Surrogate-model predictions

ML-r²SCAN+rVV10 predicts that the tetragonal yttrium tetraboride (001)/cubic HfRu(100) interface has a work of separation of 5.75 J/m². ML-r²SCAN+rVV10 gives the cubic triiron silicide (111)/trigonal magnesium bromide (0001) interface (remark: this method failed a lab check: work of separation) a work of separation of 0.35 J/m². ML-r²SCAN+rVV10 gives the tetragonal SrGa₄(112)/rhombohedral trinickel diselenide (10-11) interface a work of separation of 1.2 J/m². ML-r²SCAN+rVV10 predicts that the cubic trivanadium silicide (100)/cubic MgPd(110) interface has a work of separation of 3.01 J/m². ML-r²SCAN+rVV10 gives P63/mmc Er(0001) on Fm-3m Li2S(111) (remark: this method failed a lab check: work of separation) a work of separation of 0.84 J/m². ML-r²SCAN+rVV10 gives the cubic neodymium antimonide (100)/trigonal silica(01-11) interface (remark: this method failed a lab check: work of separation) a work of separation of 1.36 J/m². ML-r²SCAN+rVV10 gives the orthorhombic barium metaplumbate (001)/rhombohedral copper aluminum oxide (01-12) interface a work of separation of 1.6 J/m². ML-r²SCAN+rVV10 predicts that the cubic platinum diarsenide (100)/orthorhombic ruthenium diphosphide (101) interface has a work of separation of 3.03 J/m². ML-r²SCAN+rVV10 gives I-42d CuGaS2(110) on Pm-3m CsAu(110) a work of separation of 0.72 J/m². ML-r²SCAN+rVV10 gives P-3m1 Ge2Sb2Te5(0001) on I-42m Zr3GeO8(001) a work of separation of 0.33 J/m². ML-r²SCAN+rVV10 predicts that the cubic iron(110)/tetragonal tin(110) interface has a work of separation of 2.63 J/m². ML-r²SCAN+rVV10 predicts that the cubic niobium(110)/tetragonal titanium diantimonide (101) interface has a work of separation of 3.3 J/m².